Estimates, from a fitted model

Columns: ML-estimated Debye temperature [K]; ML-estimated formation energy [eV/atom]; ML-estimated coefficient of thermal conductivity [W/m·K]
YGeCu: 351 -0.70 10.6
In8Al41 intermetallic: 319 0.02 148
iridium chromium rhodium selenide Ir0.551Cr0.029Rh0.36Se2 (space group Pa-3, #205): 237 -0.44 2.73
W5SiP2: 365 -0.26 13.7
Ir3Cd intermetallic (space group Pm-3n, #223): 249 0.09 20.2
CaGa0.55Al0.45Ge: 307 -0.53 8.4
HfTa2Ga4 intermetallic: 348 -0.40 14.8
HfAlGa intermetallic: 386 -0.50 23.4
Zn10.63Co2.106Cd0.234 intermetallic: 343 -0.12 32.5
Mo4Te8Pt2 (space group R-3, #148): 170 -0.35 1.93
I0.65Mn0.35Pt: 144 -0.39 8.2
TaSe1.3Te0.7: 167 -0.74 5.0
BaEuGeTe4: 147 -1.20 0.73
Cu3LaBi2 intermetallic: 209 -0.36 17.3
ZrFeBi: 260 -0.33 7.7
Pd5Fe2 (space group C2/m): 321 -0.15 53
Ba2Bi2O2S3 (space group C2/m, #12): 206 -1.65 0.95
Cs2Pd3Se4: 126 -0.78 1.15
cadmium silver tin oxide CdAg2SnO4: 244 -1.07 3.56
MgBi intermetallic: 159 -0.27 16.2
TmCrP4: 483 -0.77 4.63
Hf0.2Nb0.8 intermetallic: 227 -0.06 20.9
Ta0.04V0.96 intermetallic: 363 -0.06 23.8
GaSmAu3V16 intermetallic: 356 -0.16 5.3